According to ML-r²SCAN+D3, a-As0.28Sb0.52S0.2 (remark: a learned potential made the glass) has an estimated electronic gap not counting tail states of 1.10 eV. At the ML-r²SCAN and r²SCAN+rVV10 level, Sc2ZrO5 (Cmc2_1) shows a static relative permittivity of 13.7.